Estimates, from a fitted model

# ML-estimated transverse sound velocity [km/s]
yttrium manganese carbide (Y$_{3}$Mn$_{2}$C$_{6}$): 3.79
F$_{2}$: 1.38
YTi6: 3.01
aluminum bismuth oxide (Al$_{5}$Bi$_{3}$O$_{12}$): 3.35
copper silver indium selenide (Cu$_{0.81}$Ag$_{0.19}$InSe$_{2}$) (I-42d): 1.91
Li0.582Cu0.018Sn2P2: 2.41
Zn$_{2}$SiGeP$_{4}$: 3.75